Machine-learning estimates, not calculations

According to ML-estimated HSE06, As on Si's site next to Ca on Si's site in diamond cubic Si has a binding energy (positive if they attract) (Fermi level at mid-gap) of 1.12 eV.